Estimates, from a fitted model

Table. ML-estimated band gap energy [eV].
VS1.5O0.5: 0.61
Tl₂BaSnS₄: 2.20
SnZn₂Se₃: 1.58
Cs₂Hg₀.₀₃Zn₀.₉₇Se₂: 3.35
SrBrI: 5.54
Rb2NaLaBr6: 5.21
Tl₂SiO₅: 2.63
Tl₀.₀₀₁SeAs₀.₉₉₉: 1.78
KAg₅(PS₄)₂: 2.56
Sn₀.₄Ge₀.₆S: 1.37
SrAgP3O9: 5.05
K₂LaP₂O₇ (#12): 7.20
K2Ba0.15Si0.85F6: 9.57
Sn0.07Ge0.93Se: 1.11
CsBiO₂: 2.90
Mn0.4Mg0.6Br2: 4.89
ZnIn₂Te₃.₄Co₀.₆: 0.78
R3 Ho2MgMnO6: 2.50
InPt₄S₈ (#216): 1.01
BaBr6: 2.38
DyH3Br3N: 4.51
Ba0.25Sr0.75As2: 0.92
O₁₂Sc₂Si₃Sr₃: 5.96
Zn0.4Hg0.6Cr2S4: 1.43